Output of a DFT surrogate for materials that may not exist (not calculations):

Formula & Symmetry & System & Theory & Remark & Result \\
\hline
TiB$_4$O$_2$N$_4$ & P$\bar{1}$ & - & ML-r²SCAN & without LO-TO splitting & maximum zone-center phonon frequency (no LO-TO splitting) 1406 cm^-1 \\
Mg-Rh-Cu compound Mg$_6$RhCu$_2$ & P6$_3$mc & - & ML-r²SCAN & - & estimated band gap 0.00 eV \\
GeSb$_2$Se$_4$ & R3m & at 300 K & ML-r2SCAN+rVV10 & - & monoisotopic lattice thermal conductivity 1.37 W/(m K) \\
La-Rh compound La$_4$Rh$_3$ & I$\bar{4}$3d & - & ML-r2SCAN+rVV10 & - & rigidity modulus 16.3 GPa \\
P2$_1$/m HfTe$_3$(001)/P4$_2$/nmc ZrO$_2$(100), lattice match 3 & - & - & ML-r2SCAN+rVV10 & this method failed a lab check & work of interfacial separation 0.47 J m-2 \\
Ti2BS & R-3m & (01-18) surface & ML-r²SCAN & - & WF 4.04 eV \\
PrMg$_{3}$Ag$_{9}$Sn$_{3}$Te$_{15}$ & P-1 & - & ML-r2SCAN+rVV10 & - & ε$_s$ 15.4 \\
Im-3m Ta(110) on P3121 IrGe4(10-10) & - & - & ML-r2SCAN+rVV10 & this method failed a lab check & work of interfacial separation 3.75 J m-2 \\
Er-Zn-Al compound ErZn$_{11}$Al & C2/m & - & ML-r²SCAN & - & unscreened plasma frequency 5.58 eV \\
interface of LaAl$_{0.5}$In$_{0.5}$O$_3$ with K$_{0.5}$Ag$_{0.5}$TaO$_3$, strained to SrTiO$_3$ (001) & - & - & an ML model of a dielectric-dependent hybrid with spin–orbit coupling & this method failed a lab check & conduction band offset E$_c$(K$_{0.5}$Ag$_{0.5}$TaO$_3$) − E$_c$(LaAl$_{0.5}$In$_{0.5}$O$_3$) -2.59 eV \\
N$_2$H$_8$SnF$_6$(001) & P1 & - & ML-r2SCAN+rVV10 & - & valence band maximum below the vacuum level 8.71 eV \\
YNi deposited on GaSb(110) & - & - & ML-r2SCAN with HSE06 band edges & this method failed a lab check & Schottky barrier height for electrons 0.24 eV \\
zirconium nickel arsenide (Zr$_3$Ni$_3$As$_4$) & I$\bar{4}$3d & tantalum atom occupying a zirconium lattice site (TaZr) & ML-HSE06 & further charges may be stable & (0/-) acceptor level above the valence band 1.06 eV \\
rubidium potassium technetium oxide (Rb$_2$K$_3$TcO$_6$) & C2/m & at 300 K & ML-r²SCAN & - & monoisotopic lattice thermal conductivity 1.55 W/(m K) \\
MgGa2S4 & I-4 & In on Mg's site & ML-HSE06 & further charges may be stable & (+/0) donor level above the valence band 3.15 eV \\
Sn(100) bonded to zinc blende-structured BN(110) & - & - & ML-r2SCAN+rVV10 & this method failed a lab check & work of separation (WoS) 0.46 J m-2 \\
barium vanadium sulfide (BaV$_{12}$S$_{16}$) & Cm & - & ML-r2SCAN+rVV10 & - & lattice contribution to the thermal conductivity at 300 K (directional average, single isotope per element, r2SCAN + BTE) 4.1 W/(m K) \\
a-SiO$_2$/a-HfO$_2$ heterostructure with a ternary oxide interlayer of 75 cation% Ca and 25 cation% Lu & - & - & ML-r²SCAN & a learned potential made the glass; this method failed a lab check; the HfO2 is largely crystalline & V$_t$ shift -0.737 V \\
Ca2NbN3 & Cmce & Ca on N's site & ML-HSE06 & further charges may be stable & (+/0) donor level above the valence band 2.23 eV \\
SnTiTe$_4$Se$_8$ & P2$_1$ & - & ML-r2SCAN+rVV10 & - & formation energy per atom -0.33 eV/atom \\
infinite-layer CuBaO$_2$ & - & barium vacancy diffusion, ion charge: 2, path: the easiest & ML-r2SCAN on a learned potential's paths & - & E$_m$ 2.13 eV \\
PtAl$_2$ deposited on InAlAs$_2$(001) & - & - & ML-r²SCAN & - & interface energy per unit area 0.94 J m-2 \\
Fm-3m Rh(100) on Pnnm CaCl2(100) & - & - & ML-r2SCAN+rVV10 & this method failed a lab check & work of interfacial separation 0.81 J m-2 \\
Ta3Ni20B6 & Fm-3m & (331) surface & ML-RPBE & - & E$_{ads}$(H) from RPBE -0.62 eV \\
TiRu deposited on Si(001), with segregated S & - & - & ML-r²SCAN & - & interface energy per unit area 0.78 J m-2 \\
francium selenide (Fr$_5$Se$_3$) & P6$_3$/mcm & (0001)-oriented surface, from the bulk band edges & ML-r2SCAN+rVV10 & - & valence band maximum below the vacuum level 2.24 eV \\
lead manganese chloride (PbMn$_2$Cl$_6$) & P$\bar{3}$1m & - & ML-r2SCAN+U+rVV10 & - & hole effective mass 2.43 mₑ \\
Sb4TaAu4 & I4/mmm & - & ML-r²SCAN & - & estimated band gap 0.00 eV \\
Sr2CdP2 & Cmc21 & - & ML-r2SCAN+rVV10 & without LO-TO splitting & maximum zone-center phonon frequency (no LO-TO splitting) 269 cm^-1 \\
niobium molybdenum carbide (Nb$_3$Mo$_4$C$_3$) & I4/mmm & - & ML-r²SCAN & - & estimated band gap 0.00 eV \\
Zn8Ge8Sb15Se & C2 & - & ML-HSEsol & - & estimated band gap 0.00 eV \\
zinc beryllium telluride (ZnBeTe$_2$) & Pca2$_1$ & - & ML-r2SCAN+rVV10 & - & formation energy per atom -0.48 eV/atom \\